# Values estimated by a neural network for known or invented materials

Y5Al4 (P21/c), (100) surface; ML-r2SCAN meta-GGA; workfunction: 3.36 eV
Ba4LaP4 (P42/nmc), (110) surface; ML-r²SCAN+rVV10; workfunction: 3.28 eV
Si36Te49S15 glass (at.%); an ML model of a learned potential; density (d): 3.64 g/cm^3
CaCdSbF (P4/nmm); ML-DD-RSH-CAM with spin-orbit coupling; predicted bandgap: 1.26 eV
monoclinic Ag4WO5 (C2/c); ML-r2SCAN meta-GGA; electronic part of the relative permittivity at the r²SCAN level: 5.88
Tl2Pt3S4 (Fmmm), (001) surface, from the bulk band edges; ML-HSE06 hybrid DFT; VBM depth below vacuum: 4.90 eV
Rh(110)/monolayer WSi2N4 junction; ML-r²SCAN+rVV10; unrelaxed interfacial cleavage energy: 0.83 J/m2
SrCa3Ti2Si4O16 (P4bm), (110) surface; ML-r2SCAN meta-GGA; VBM depth below vacuum: 5.99 eV
tetragonal CuCrTeO6 (P42nm), evaluated at temperature T = 300 K; ML-r2SCAN meta-GGA; κ_lat without phonon-isotope scattering: 19.4 W/(m K)
Au2ZnGa3 (P4/nmm); ML-r2SCAN meta-GGA; formation energy from the elements: -0.16 eV/atom
Ga62Y28B10 glass (at.%); ML-r2SCAN meta-GGA (remark: a learned potential made the glass); mass per unit volume: 5.61 g/cm^3
orthorhombic Cu2BeO3 (Pmmn), neutral vacant O site, oxygen-rich environment; ML-r2SCAN meta-GGA; defect formation energy: 3.06 eV
orthorhombic Cs2ZnTiS4 (Fddd); ML-r²SCAN+rVV10; electron effective mass: 3.0 m_e
orthorhombic Rb2Ti2O5(100) (Cmce), from the bulk band edges; ML-HSE06 hybrid DFT; VBM depth below vacuum: 5.34 eV
As10Te29Se61 glass (at.%); an ML model of a learned potential; density (d): 4.73 g/cm^3
Ruddlesden-Popper Ba2ZrS4(001) with a fluorite CaF2(110) overlayer; ML-r²SCAN+rVV10 (remark: this method failed a lab check); ideal work of separation: 0.68 J/m2
γ-Sr2GeSe4(010) with a hexagonal Ta2AlC(0001) overlayer; ML-r²SCAN+rVV10 (remark: this method failed a lab check); ideal work of separation: 2.04 J/m2
P-6m2 WN(0001) on P4/nmm CuMnAs(001); ML-r²SCAN+rVV10 (remark: this method failed a lab check); ideal work of separation: 5.09 J/m2
Ge23Se11S66 glass (at.%); ML-r²SCAN+D3 (remark: a learned potential made the glass); form. energy: -0.15 eV/atom
GaN(0001) with a HfGe2 overlayer; ML-r2SCAN meta-GGA; interfacial energy: 0.56 J/m2
tetragonal Ag2HgSiSe4 (I-42m); ML-r²SCAN+rVV10; bulk modulus K: 55 GPa
(Ta2O5)0.227(GeO2)0.405(ZnO)0.368 glass; ML-r²SCAN+rVV10 (remark: a learned potential made the glass); energy of formation from the elements: -2.28 eV/atom
largely disordered Pb3Rh on amorphous Al2O3 with 7 O/nm² between them; ML-r2SCAN meta-GGA (remark: a learned potential made the glass); work of separation with slabs frozen at the interface geometry: 2.10 J/m2
amorphous SiO2/HfO2 interface modified by an oxide layer of 50 at.% Ce and 50 at.% Po on a cation basis; ML-r2SCAN meta-GGA (remark: a learned potential made the glass; this method failed a lab check; the HfO2 is largely crystalline); Vth shift: -0.709 V